Output of a DFT surrogate for materials that may not exist (not first-principles results):

Al3Tl on amorphous Al2O3 was studied in ML-r2SCAN (remark: a learned potential made the glass), where its unrelaxed Wad equals 1.15 J/m2.
crystalline Al3Tc on amorphous ZrO2 was studied in ML-r2SCAN (remark: a learned potential made the glass), where its unrelaxed Wad equals 2.23 J/m2.
Within ML-r2SCAN, Co3Mg on amorphous ZrO2 (remark: a learned potential made the glass) is found to have an unrelaxed Wad of 2.16 J/m2.
a-HfSiO4 covered by Hf3Mo was studied in ML-r2SCAN (remark: a learned potential made the glass), where its unrelaxed Wad equals 2.92 J/m2.
a-HfO2 covered by crystalline Nb3Ca, with 7 interfacial O atoms per nm² was studied in ML-r2SCAN (remark: a learned potential made the glass), where its unrelaxed Wad equals 2.94 J/m2.
Within ML-r2SCAN, a-Al2O3 covered by Nb3Pb, with 2 interfacial O atoms per nm² (remark: a learned potential made the glass) is found to have an unrelaxed Wad of 1.58 J/m2.
a-Al2O3 covered by Ir3Pd was studied in ML-r2SCAN (remark: a learned potential made the glass), where its unrelaxed Wad equals 1.24 J/m2.
Within ML-r2SCAN, crystalline Ti3VN4 on amorphous HfO2 with 7 O/nm² between them (remark: a learned potential made the glass) is found to have an unrelaxed Wad of 4.38 J/m2.
YLa on amorphous SiO2 was studied in ML-r2SCAN (remark: a learned potential made the glass), where its unrelaxed Wad equals 3.25 J/m2.
Within ML-r2SCAN, a-Al2O3 covered by La3Si (remark: a learned potential made the glass) is found to have an unrelaxed Wad of 3.04 J/m2.
Within ML-r2SCAN, a-HfO2 covered by Ag3Ti (remark: a learned potential made the glass) is found to have an unrelaxed Wad of 1.75 J/m2.
Within ML-r2SCAN, crystalline Ti3PdN4 on amorphous Al2O3 with 4.5 O/nm² between them (remark: a learned potential made the glass) is found to have an unrelaxed Wad of 3.62 J/m2.
Zr3Mg on amorphous HfO2 was studied in ML-r2SCAN (remark: a learned potential made the glass), where its unrelaxed Wad equals 2.73 J/m2.
a-SiO2 covered by Ir3Sr was studied in ML-r2SCAN (remark: a learned potential made the glass), where its unrelaxed Wad equals 1.48 J/m2.
a-ZrO2 covered by W3Nb, with 7 interfacial O atoms per nm² was studied in ML-r2SCAN (remark: a learned potential made the glass), where its unrelaxed Wad equals 3.14 J/m2.
a-HfO2 covered by largely disordered Ti3Zr was studied in ML-r2SCAN (remark: a learned potential made the glass), where its unrelaxed Wad equals 4.37 J/m2.